Estimates for ideal, clean interfaces

At the ML-predicted r2SCAN+rVV10 level, Pt3Te4(0001) on RbDyO2(10-11) (remark: this method failed a lab check: work of separation) shows a work of interfacial separation of 0.35 J/m^2.

According to ML-predicted r2SCAN+rVV10, zinc gallium telluride (100) on Ba4Sb2O(001) has a work of interfacial separation of 0.38 J/m^2.